Machine-learning estimates, not calculations

Task: estimate the estimated r2SCAN result for Mg migration by the interstitial mechanism in ZrO2 [P21/c] (monoclinic, charge 0).
Answer: migration barrier 2.11 eV